Compound & Space group & Functional & r2SCAN E$_g$ w/o SOC [eV] \\
\hline
C$_{16}$H$_{13}$Cl$_6$N$_5$O & No. 164 & ML-r2SCAN & 3.4 \\
Cd$_2$ZnSe$_2$S & No. 36 & ML-r2SCAN & 1.5 \\
In$_7$GeIrO$_8$ & No. 216 & ML-r2SCAN & 0.9 \\
double perovskite Ca$_2$LaTaO$_6$ & - & ML-r2SCAN & 4.3 \\